Values estimated by a neural network (not simulated directly):

β-In0.25Ga1.75O3/β-AlGaO3 on β-Al0.25Ga1.75O3(001) | an ML model of a dielectric-dependent hybrid+SOC (remark: this method failed a lab check) | electron barrier from the first layer into the second 1.11 eV
C6H3B3F9K3 [P-1], (001) surface, from the bulk band edges | ML-r2SCAN+rVV10 | ionization potential 6.68 eV
amorphous La46Si33Sn21 oxide | ML-r2SCAN+rVV10 (remark: a learned potential made the glass) | density 5.25 g/cm³
LiY(MoO3)2 [P-1] | ML-DFT-r2SCAN | mean electron mass 5.2 electron masses